Q: What does ML-r²SCAN+rVV10 give for Al2Ga2SiTeSe3 [C2] (temperature: 300)?
A: The r2SCAN-BTE orientationally averaged lattice thermal conductivity at 300 K in the isotopically pure limit is 9.0 W/m-K.

Q: What does ML-r2SCAN give for a (111)-oriented cubic Mg1 Ni2 Sc1 surface [Fm3̄m, cubic]?
A: The work function is 3.48 eV.

Q: What does ML-r²SCAN+rVV10 with HSE06 band edges give for SiO₂(110) [I4̄2d] on cubic RbI(100)?
A: The E_v(SiO₂) - E_v(RbI) is -2.96 eV.

Q: What does ML-r²SCAN+U give for Sr2Ti2O5 [C2/m]?
A: The bulk elastic modulus is 123 GPa.

Q: What does ML-r²SCAN+rVV10 give for an isolated Mo solute atom in rhombohedral calcium (Ca) [R3̄m, rhombohedral]?
A: The heat of solution with respect to the pure elemental solute is 1.87 eV.

Q: What does ML-r²SCAN with HSE06 band edges give for aluminum at the silicon position in trigonal silicon nitride (Si₃N₄) [P31c, trigonal] (remark: further charges may be stable)?
A: The (0/−1) thermodynamic transition level above the valence band edge is 1.00 eV.

Q: What does ML-r²SCAN+rVV10 with HSE06 band edges give for a film of TiN(001) on LaGaO₃(120)?
A: The φ_Bn is 1.42 eV.

Task: estimate the ML-r2SCAN result for orthorhombic B2 Rh2 Sr1 [Fddd, orthorhombic] (remark: without LO-TO splitting).
Answer: highest optical phonon frequency at Γ 732 cm-1